ML-r²SCAN gives a (11-20)-oriented LaSnO3 surface [P6_3cm, hexagonal] an ionisation energy of 5.1 eV.
ML-r²SCAN gives a (201)-oriented Ti3SiO8 surface [P2/m, monoclinic] an ionisation energy of 7.8 eV.
ML-r²SCAN gives the (010) surface of CaLaNb2O3N3 [Pm] an ionisation energy of 4.6 eV.
ML-r2SCAN+rVV10 gives a (110)-oriented BiZnAlTe4 surface [P4/nnc, tetragonal] an ionisation energy of 5.1 eV.
ML-r²SCAN predicts that a (100)-oriented Na2TaNbO4 surface [Pmma, orthorhombic] has an ionisation energy of 2.0 eV.
ML-r2SCAN+rVV10 predicts that a (001)-oriented SnSe2 surface [P-1, triclinic] has an ionisation energy of 6.1 eV.
ML-r2SCAN+rVV10 predicts that a (201)-oriented Sr4LiRe2AgO12 surface [P-1, triclinic] has an ionisation energy of 5.1 eV.
ML-r²SCAN gives a (001)-oriented Ac2CdGeS6 surface [C2/m, monoclinic] an ionisation energy of 5.6 eV.
ML-r²SCAN gives a (111)-oriented Ca6Sc5Ga4RhSe15S6 surface [Ibca, orthorhombic] an ionisation energy of 5.3 eV.
ML-r²SCAN predicts that a (001)-oriented Ag2InGaS4 surface [I-42m, tetragonal] has an ionisation energy of 5.3 eV.
ML-r2SCAN+U gives a (001)-oriented MnBi2O4 surface [Pbcn, orthorhombic] an ionisation energy of 4.1 eV.
ML-r²SCAN predicts that a (110)-oriented CdGa6GeAs8 surface [F-43m, cubic] has an ionisation energy of 5.1 eV.
ML-r²SCAN gives a (001)-oriented La2SeO2 surface [C2, monoclinic] an ionisation energy of 4.9 eV.
ML-GGA-PBEsol predicts that a (40-3)-oriented Gd2O3 surface [C2/m, monoclinic] has an ionisation energy of 5.6 eV.
ML-r2SCAN+rVV10 gives a (111)-oriented Cs2MgGeS4 surface [C2/c, monoclinic] an ionisation energy of 4.4 eV.
ML-r²SCAN predicts that a (11-2)-oriented ZnCrO4 surface [C2/m, monoclinic] has an ionisation energy of 7.6 eV.